Estimated by a model fitted to DFT

Calculations on R-3m PdCoO2(0001) on P4/nmm BaHI(001) with surrogate r2SCAN+rVV10 (remark: this method failed a lab check: work of separation) yield a separation work of 1.22 J/m².